# Neural-network predictions for possibly hypothetical materials (not first-principles results)

Mn2IrO4 (Fd-3m)
functional: ML-r2SCAN meta-GGA
formation enthalpy: -1.44 eV atom⁻¹

tetragonal Al6Ga2PtSc8Ti5 (P4/mmm, No. 123)
functional: ML-r2SCAN meta-GGA
formation enthalpy: -0.52 eV atom⁻¹

monoclinic CdHg2Mg2Se5 (C2, No. 5)
functional: ML-r²SCAN+rVV10
formation enthalpy: -0.81 eV atom⁻¹

MgMnTeO6 (P-31c)
functional: ML-HSE06 hybrid DFT
formation enthalpy: -1.68 eV atom⁻¹

cubic Hf2N7Sc6 (P4332, No. 212)
functional: ML-r2SCAN meta-GGA
formation enthalpy: -2.04 eV atom⁻¹

monoclinic CoGa2La2Sn4 (Pm, No. 6)
functional: ML-vdW-DF3-opt2
formation enthalpy: -0.50 eV atom⁻¹

orthorhombic HoIn4Ni (Aem2, No. 39)
functional: ML-r2SCAN meta-GGA
formation enthalpy: -0.39 eV atom⁻¹

monoclinic AlBBaS4 (P21, No. 4)
functional: ML-r²SCAN+rVV10
formation enthalpy: -1.41 eV atom⁻¹

PTe2S6 (C2/m)
functional: ML-vdW-DF-cx
formation enthalpy: -0.01 eV atom⁻¹

hexagonal Mg2NaNbTi2 (P-6m2, No. 187)
functional: ML-r²SCAN+rVV10
formation enthalpy: 0.17 eV atom⁻¹

TiCu3Hf (Cmcm)
functional: ML-r2SCAN meta-GGA
formation enthalpy: -0.14 eV atom⁻¹

rhombohedral CoF18K3Ti2 (R-3, No. 148)
functional: ML-r2SCAN meta-GGA
formation enthalpy: -2.79 eV atom⁻¹

SrMg2Cd3 (P6/mmm)
functional: ML-r2SCAN meta-GGA
formation enthalpy: -0.23 eV atom⁻¹

triclinic CsF6KNaTl (P-1, No. 2)
functional: ML-HSEsol
formation enthalpy: -2.54 eV atom⁻¹

tetragonal Mn5NbTi4 (P4/mmm, No. 123)
functional: ML-r2SCAN meta-GGA
formation enthalpy: -0.08 eV atom⁻¹

rhombohedral As5Ca2Na2Ta (R3, No. 146)
functional: ML-r2SCAN meta-GGA
formation enthalpy: -0.76 eV atom⁻¹